Estimated by a model fitted to DFT

cubic NiAl(110) on top of orthorhombic PtO$_{2}$(010) by ML-predicted r²SCAN+rVV10 (remark: this method failed a lab check: work of separation) => work of separation 3.14 J/m²
cubic ZnSe(110) on top of tetragonal MgSiAs$_{2}$(001) by ML-predicted r²SCAN+rVV10 => work of separation 0.78 J/m²
orthorhombic Ni$_{2}$Ge(101) on top of rutile IrO$_{2}$(100) by ML-predicted r²SCAN+rVV10 => work of separation 2.32 J/m²
P21/m Nb2Se3(10-1) on P-6m2 NbN(10-10) by ML-predicted r²SCAN+rVV10 => work of separation 0.44 J/m²
orthorhombic HfSi$_{2}$(021) on top of orthorhombic FeAl$_{6}$(001) by ML-predicted r²SCAN+rVV10 => work of separation 2.53 J/m²
Cu(111)–Li$_{3}$PO$_{4}$(010) (lithiophosphate structure) interface by ML-predicted r²SCAN+rVV10 (remark: this method failed a lab check: a work of adhesion's change between two substrates) => work of separation 0.64 J/m²
fluorite-type NiSi$_{2}$(110) on top of cubic PbSe(110) by ML-predicted r²SCAN+rVV10 (remark: this method failed a lab check: work of separation) => work of separation 0.77 J/m²
hexagonal WC(10$\bar{1}$0) on top of cubic LiBr(110) by ML-predicted r²SCAN+rVV10 (remark: this method failed a lab check: work of separation) => work of separation 0.35 J/m²
Im-3m W(110) on R-3 MgTiO3(01-12) by ML-predicted r²SCAN+rVV10 (remark: this method failed a lab check: work of separation) => work of separation 2.03 J/m²
tetragonal Ta$_{2}$Ni(211) on top of trigonal MgBr$_{2}$(0001) by ML-predicted r²SCAN+rVV10 (remark: this method failed a lab check: work of separation) => work of separation 0.39 J/m²
orthorhombic FeB(210) on top of cubic LaZn(100) by ML-predicted r²SCAN+rVV10 => work of separation 2.72 J/m²
Ca(111)–Li$_{2}$SiO$_{3}$(100) (lithium metasilicate structure) interface by ML-predicted r²SCAN+rVV10 (remark: this method failed a lab check: a work of adhesion's change between two substrates) => work of separation 0.56 J/m²
Pnma Ru4Si3(001) on I41/a AgTcO4(001) by ML-predicted r²SCAN+rVV10 (remark: this method failed a lab check: work of separation) => work of separation 1.65 J/m²
Fm-3m Ir(100) on R-3m MgAl2Se4(0001) by ML-predicted r²SCAN+rVV10 (remark: this method failed a lab check: work of separation) => work of separation 1.13 J/m²
hexagonal Ho(10$\bar{1}$0) on top of orthorhombic Y$_{3}$Ge$_{5}$(001) by ML-predicted r²SCAN+rVV10 => work of separation 2.61 J/m²
cubic ZnSe(110) on top of tetragonal CdSnP$_{2}$(110) by ML-predicted r²SCAN+rVV10 => work of separation 1.29 J/m²
4H SiC(11$\bar{2}$0) on top of cubic Ca$_{3}$SnO(110) by ML-predicted r²SCAN+rVV10 => work of separation 1.46 J/m²
tetragonal CuAu(101) on top of hexagonal MoC(10$\bar{1}$0) by ML-predicted r²SCAN+rVV10 => work of separation 2.78 J/m²
Re(0001)–CeO$_{2}$(110) (fluorite structure) interface by ML-predicted r²SCAN+rVV10 (remark: this method failed a lab check: a work of adhesion's change between two substrates) => work of separation 1.82 J/m²
monoclinic Ni$_{3}$Sn$_{4}$(001) on top of cubic YPt$_{3}$(100) by ML-predicted r²SCAN+rVV10 => work of separation 3.85 J/m²
I-42m Cu2HgGeS4(103) on R-3m Ba2PCl(0001) by ML-predicted r²SCAN+rVV10 => work of separation 0.65 J/m²
hexagonal ScB$_{2}$(0001) on top of hexagonal VB$_{2}$(10$\bar{1}$1) by ML-predicted r²SCAN+rVV10 => work of separation 4.36 J/m²
cubic InP(110) on top of trigonal BaMg$_{2}$Bi$_{2}$(0001) by ML-predicted r²SCAN+rVV10 => work of separation 0.84 J/m²
Rh(001) on Ti5Si3(10−10) (Mn5Si3 structure) by ML-predicted r²SCAN+rVV10 (remark: this method has passed no lab check, and failed one on pairs that react) => work of separation 5.6 J/m²